Machine-learning estimates, not calculations

tetragonal rutile SnO2, Sc replacing Sn neighboring a Sn monovacancy by ML-predicted HSE => binding energy E_b (energy cost of separating the pair) for (Sc_Sn–V_Sn)′′′ formed from Sc_Sn′ + V_Sn′′ 0.1 eV
MgO, Sc replacing Mg neighboring an interstitial Co atom by ML-estimated HSE => binding energy E_b (energy cost of separating the pair) for (Sc_Mg–Co_i)^{••} formed from Sc_Mg^{•} + Co_i^{•} -0.41 eV
sapphire (Al2O3), Al monovacancy neighboring an O interstitial by ML-HSE => binding energy E_b (energy cost of separating the pair) for (V_Al–O_i)′ formed from V_Al′ + O_i^{×} 2.64 eV
InGaZnO4 in P2/m, Sn replacing Ga neighboring Ti replacing Zn, ordered alloy structure by estimated HSE => binding energy E_b (energy cost of separating the pair) for (Sn_Ga–Ti_Zn)^{•••} formed from Sn_Ga^{•} + Ti_Zn^{••} -0.6 eV
Si2N2O in Cmc21, interstitial N next to interstitial Na by ML-estimated HSE => binding energy E_b (energy cost of separating the pair) for E_F = E_v + E_g/2 1.73 eV
monoclinic HfO2 in P21/c, N replacing O neighboring a Hf monovacancy by ML-estimated HSE => binding energy E_b (energy cost of separating the pair) for (N_O–V_Hf)^{•••} formed from N_O^{•••} + V_Hf^{×} 5.97 eV
4H-SiC, Ge replacing C neighboring Sc replacing Si by estimated HSE => binding energy E_b (energy cost of separating the pair) for (Ge_C–Sc_Si)^{•} formed from Ge_C^{•} + Sc_Si^{×} 0.9 eV
HfSiO4 in I41/amd, Cu on Si's site next to Mn on Hf's site by ML-predicted HSE => binding energy E_b (energy cost of separating the pair) for (Cu_Si–Mn_Hf)^{••} formed from Cu_Si^{•} + Mn_Hf^{•} 0.4 eV